Estimates, from a fitted model

compound | ML-estimated band gap [electronvolts]
CsY7Se11 [Cmce] is 1.76
La0.92Ce0.08P3O9 is 7.77
Mo0.87Ce0.13O2 [P2_1/c] is 0.95
In2Co0.3Hg0.7S4 is 1.58
Sn4SeBr6 is 2.47
BaAgAs0.4P0.6O3 is 2.78
Dy(InSe2)3 is 1.08
KTlC4O4 is 2.79
ClTaN2 is 1.97
ZnPH3Na4N2O3 is 4.23
CsGdHgO3 is 3.57
NaSr4AuO6 is 2.65
CsTa3S2O12 is 3.94
Ba2CeO4 is 3.76
Cu4P2Cl3 is 2.04
B0.76Sn0.24 is 1.53